Machine-learning estimates, not calculations

formula & method & remark & result \\
\hline
Ni(001) on CeO$_2$(111) (fluorite type) & surrogate r2SCAN+rVV10 & this method failed a lab check: a work of adhesion's change between two substrates & work of separation (WoS) 2.04 J/m2 \\
cubic Cu(100) on triclinic HfZrO$_4$(001) [baddeleyite (001)] & surrogate r2SCAN+rVV10 & this method failed a lab check: work of separation & work of interfacial separation 1.38 J/m2 \\
cubic Cu(100) on orthorhombic Rb$_2$PtS$_2$(013) & surrogate r2SCAN+rVV10 & this method failed a lab check: work of separation & work of interfacial separation 1.23 J/m2 \\
cubic YAg(111) on cubic Pd(100) & surrogate r2SCAN+rVV10 & - & work of interfacial separation 3.88 J/m2 \\
cubic DyH$_2$(110) on orthorhombic Cr$_3$C(010) & surrogate r2SCAN+rVV10 & - & work of interfacial separation 2.91 J/m2 \\
R-3m As(0001) on Pm-3m SrTiO3(100) & surrogate r2SCAN+rVV10 & this method failed a lab check: work of separation & work of interfacial separation 0.47 J/m2 \\
Fd-3m YRh2(100) on I-43d Sc4C3(110) & surrogate r2SCAN+rVV10 & this method failed a lab check: work of separation & work of interfacial separation 2.92 J/m2 \\
Fm-3m DyH2(110) on Pnnm CaBr2(010) & surrogate r2SCAN+rVV10 & this method failed a lab check: work of separation & work of interfacial separation 0.51 J/m2 \\
rhombohedral SmSI(0001) on cubic CaF$_2$(111) & surrogate r2SCAN+rVV10 & - & work of interfacial separation 0.21 J/m2 \\
orthorhombic ZrSi$_2$(010) on tetragonal ZnAl$_2$Se$_4$(100) & surrogate r2SCAN+rVV10 & this method failed a lab check: work of separation & work of interfacial separation 1.13 J/m2 \\
F-43m CdS(100) on I-42d CdGeAs2(100) & surrogate r2SCAN+rVV10 & - & work of interfacial separation 1.5 J/m2 \\
cubic ZrN(100) on cubic PdCu$_3$(100) & surrogate r2SCAN+rVV10 & - & work of interfacial separation 2.54 J/m2 \\